Values estimated by a neural network for materials that may not exist

CoPtIn (P4/nmm) / ML-r2SCAN meta-GGA / Fermi velocity v$_{F}$ (rms) 6.3 ×10⁵ m/s
Ca$_{8}$Mg$_{4}$Al$_{16}$V$_{9}$Ru$_{3}$ (P-4m2) / ML-r2SCAN meta-GGA / Fermi velocity v$_{F}$ (rms) 2.4 ×10⁵ m/s
MnY2N3 (Immm, orthorhombic) / ML-r2SCAN meta-GGA / Fermi velocity v$_{F}$ (rms) 4.3 ×10⁵ m/s
Y18Cr3Sb7Te (P21/c) / ML-r2SCAN+rVV10 / Fermi velocity v$_{F}$ (rms) 2.0 ×10⁵ m/s
MgNiMn2 (I4/mmm) / ML-r2SCAN meta-GGA / Fermi velocity v$_{F}$ (rms) 3.9 ×10⁵ m/s
PtSiSb (C2/m) / ML-r2SCAN meta-GGA / Fermi velocity v$_{F}$ (rms) 7.0 ×10⁵ m/s
ScZr2ZnB (P4/mmm, tetragonal) / ML-r2SCAN meta-GGA / Fermi velocity v$_{F}$ (rms) 2.7 ×10⁵ m/s
Pt$_{2}$InO$_{5}$ (Amm2) / ML-r2SCAN meta-GGA / Fermi velocity v$_{F}$ (rms) 2.9 ×10⁵ m/s
Ni$_{4}$NbTi$_{4}$ (I4/m) / ML-r2SCAN meta-GGA / Fermi velocity v$_{F}$ (rms) 2.4 ×10⁵ m/s
Hf$_{5}$AuSn$_{2}$ (I4/mcm) / ML-r2SCAN meta-GGA / Fermi velocity v$_{F}$ (rms) 2.5 ×10⁵ m/s
Y$_{7}$Pt$_{5}$Al$_{6}$Ge$_{3}$ (P-6) / ML-r2SCAN meta-GGA / Fermi velocity v$_{F}$ (rms) 3.3 ×10⁵ m/s
Sc$_{3}$GaIn$_{3}$Ge$_{2}$ (P-62m) / ML-r2SCAN meta-GGA / Fermi velocity v$_{F}$ (rms) 3.4 ×10⁵ m/s
AlInSnPd$_{2}$Pt$_{2}$ (P1) / ML-r2SCAN meta-GGA / Fermi velocity v$_{F}$ (rms) 7.2 ×10⁵ m/s
Ag$_{8}$Ir (I4/mmm) / ML-r2SCAN meta-GGA / Fermi velocity v$_{F}$ (rms) 7.6 ×10⁵ m/s
Ge$_{3}$InSnS$_{2}$ (R-3m) / ML-r2SCAN meta-GGA / Fermi velocity v$_{F}$ (rms) 4.5 ×10⁵ m/s
La$_{4}$GeTeSe$_{2}$ (P2/m) / ML-r2SCAN+rVV10 / Fermi velocity v$_{F}$ (rms) 5.8 ×10⁵ m/s